{"formula": "Ge/Hg₀.₃₇₅Zn₀.₆₂₅S₀.₅₆₂₅Se₀.₄₃₇₅ heterojunction, (110) orientation, at the in-plane lattice constant of GaAs", "xc": "ML-HSE06 + spin-orbit coupling", "remark": "this method failed a lab check", "barrier height for electrons going from Ge to Hg₀.₃₇₅Zn₀.₆₂₅S₀.₅₆₂₅Se₀.₄₃₇₅ [eV]": -0.48}
{"formula": "In₀.₁₂₅Al₀.₄₃₇₅Ga₀.₄₃₇₅Sb/GaSb heterojunction, (110) orientation, at the in-plane lattice constant of InP", "xc": "ML-HSE06 + spin-orbit coupling", "remark": "this method failed a lab check", "barrier height for electrons going from In₀.₁₂₅Al₀.₄₃₇₅Ga₀.₄₃₇₅Sb to GaSb [eV]": 0.01}